ML-DFT-r2SCAN predicts that Au3Sr2Si (#25) has an absorptive part of the interband relative permittivity at 3 eV of 6.74.
ML-DFT-r2SCAN predicts that Sc3Zn3Si2 (Cmcm) has an absorptive part of the interband relative permittivity at 3 eV of 12.1.